Machine-learning estimates for materials that may not exist (not calculations)

When a VPt3 contact on CdZnTe2(001) is calculated with ML-r2SCAN meta-GGA, the specific interfacial energy is 0.85 J m⁻².
When an YB2 contact on AlGaSb2(110) is calculated with ML-r2SCAN meta-GGA, the specific interfacial energy is 0.72 J m⁻².
We ran ML-r2SCAN meta-GGA on a Pd2B contact on Si(111) and found that its specific interfacial energy is -0.06 J m⁻².
When a ZrNi3 contact on O-terminated diamond(001) is calculated with ML-r2SCAN meta-GGA, the specific interfacial energy is -3.30 J m⁻².
We ran ML-r2SCAN meta-GGA on HfSi on AlSb(110) and found that its specific interfacial energy is 1.29 J m⁻².
We ran ML-r2SCAN meta-GGA on a Ta2Co contact on Ge(111) and found that its specific interfacial energy is 0.67 J m⁻².
We ran ML-r2SCAN meta-GGA on a NbO contact on AlAs(001) and found that its specific interfacial energy is -0.80 J m⁻².
We ran ML-r2SCAN meta-GGA on a TaB contact on GaN(10-10) and found that its specific interfacial energy is 2.29 J m⁻².
We ran ML-r2SCAN meta-GGA on a Ti3Cu4 contact on Ge(001) and found that its specific interfacial energy is -0.31 J m⁻².
We ran ML-r2SCAN meta-GGA on a HfN contact on Cd2SeTe(110) and found that its specific interfacial energy is 0.94 J m⁻².
We ran ML-r2SCAN meta-GGA on a NbCr2 contact on InGaAs2(001) and found that its specific interfacial energy is 0.56 J m⁻².
We ran ML-r2SCAN meta-GGA on a Lu contact on InP(110) and found that its specific interfacial energy is -3.60 J m⁻².
We ran ML-r2SCAN meta-GGA on a Sb contact on O-terminated diamond(001) and found that its specific interfacial energy is -1.39 J m⁻².
When ScAs on O-terminated diamond(001) is calculated with ML-r2SCAN meta-GGA, the specific interfacial energy is -3.93 J m⁻².
When a TiPdGe contact on InAlAs2(110) is calculated with ML-r2SCAN meta-GGA, the specific interfacial energy is 0.83 J m⁻².
We ran ML-r2SCAN meta-GGA on a TiZn3 contact on GaN(000-1) and found that its specific interfacial energy is 0.33 J m⁻².
When a Pd3Pb contact on AlP(001) is calculated with ML-r2SCAN meta-GGA, the specific interfacial energy is 0.36 J m⁻².
When PtGe on α-Ga2O3(0001) is calculated with ML-r2SCAN meta-GGA, the specific interfacial energy is 1.38 J m⁻².
When a W2B contact on AlAs(001) is calculated with ML-r2SCAN meta-GGA, the specific interfacial energy is 2.20 J m⁻².
When a C49-TiSi2 contact on O-terminated diamond(110) is calculated with ML-r2SCAN meta-GGA, the specific interfacial energy is -3.35 J m⁻².
When an YAg contact on InAlP2(001) is calculated with ML-r2SCAN meta-GGA, the specific interfacial energy is -1.43 J m⁻².
When a PtTe2 contact on InAlP2(110) is calculated with ML-r2SCAN meta-GGA, the specific interfacial energy is 0.57 J m⁻².
When a Zr3Ir contact on diamond(001) is calculated with ML-r2SCAN meta-GGA, the specific interfacial energy is 2.84 J m⁻².
When a Mo contact on In2AsP(001) is calculated with ML-r2SCAN meta-GGA, the specific interfacial energy is 0.85 J m⁻².
We ran ML-r2SCAN meta-GGA on a CrB contact on Si(001) and found that its specific interfacial energy is 1.88 J m⁻².
We ran ML-r2SCAN meta-GGA on an YSn3 contact on AlP(001) and found that its specific interfacial energy is 0.29 J m⁻².
When a Sc5Sn3 contact on CdS(10-10) is calculated with ML-r2SCAN meta-GGA, the specific interfacial energy is -1.58 J m⁻².
When a CuS2 contact on Ge(110) is calculated with ML-r2SCAN meta-GGA, the specific interfacial energy is 0.04 J m⁻².
We ran ML-r2SCAN meta-GGA on an Er3Si5 contact on β-Ga2O3(010) and found that its specific interfacial energy is -1.91 J m⁻².
We ran ML-r2SCAN meta-GGA on a ZrRu contact on InGaP2(001) and found that its specific interfacial energy is 0.20 J m⁻².
We ran ML-r2SCAN meta-GGA on Ho on ZnO(10-10) and found that its specific interfacial energy is -7.10 J m⁻².
We ran ML-r2SCAN meta-GGA on LaC2 on GaN(0001) and found that its specific interfacial energy is 0.71 J m⁻².